formula	symmetry	case	method	remark	result
GaP	F-43m, No. 216	neutral vacant gallium site, Ga-rich limit	ML-r2SCAN+rVV10	-	formation energy 4.80 eV
S2Au3Co	Pmm2, No. 25	-	ML-r²SCAN	-	estimated band gap 0.00 eV
a-Al2O3 covered by CrSb	-	-	ML-r²SCAN	a learned potential made the glass	unrelaxed work of separation 0.27 J/m²
Tc2CaSrO8	I-4, No. 82	-	ML-DFT-LDA	-	electronic permittivity 4.48
Ni2PTe2	P63mc	-	ML-r²SCAN	-	estimated band gap 0.00 eV
WSe2 monolayer/Ag(110) interface	-	-	ML-r2SCAN+rVV10	-	unrelaxed work of separation 0.69 J/m²
KSmS2(10-14) (R-3m)/Ba2PdF6(100) (Cmce) stack	-	-	ML-r2SCAN+rVV10 with HSE06 band edges	4f levels left out	valence offset (film less substrate) 2.08 eV
YSrTlCl6	P-31c, No. 163	-	ML-r2SCAN+rVV10	-	shear modulus 7.2 GPa
Co(0001)/W-terminated W2B(001) (CuAl2 type)	-	-	ML-r2SCAN+rVV10	this method failed a lab check	work of separation 5.37 J/m²
interface of BaTiO3 with K0.5Na0.5NbO3 (substrate: Ba0.5Sr0.5TiO3(001))	-	-	an ML model of a dielectric-dependent hybrid with spin–orbit coupling	this method failed a lab check	electron barrier from the first layer into the second -0.38 eV
YP5O14	C2/c, No. 15	fluorine substitutional on oxygen, growth conditions giving the lowest defect formation energy	ML-r2SCAN with HSE06 band edges	further charges may be stable	formation energy with Fermi level in mid gap 0.94 eV
GaAlAs2	P-4m2, No. 115	vacant arsenic site, growth conditions giving the lowest defect formation energy	ML-r2SCAN+rVV10 with HSE06 band edges	further charges may be stable	formation energy with Fermi level in mid gap 3.06 eV
Al2SbAsO8	I-4	-	ML-r²SCAN	-	mean electron effective mass 0.39 m_e
GaSb/Al0.9375Ga0.0625As0.375Sb0.625 on In0.75Al0.25As(001)	-	-	ML-HSE06 with spin–orbit coupling	this method failed a lab check	electron barrier from the first layer into the second 0.07 eV
P42/mnm SnO2(110) on Pnma NiGe(001)	-	-	ML-r2SCAN+rVV10	this method failed a lab check	work of separation 1.61 J/m²
RbCdRhF6	Imma	(130) surface, from the bulk band edges	ML-r²SCAN	-	ionization energy 6.20 eV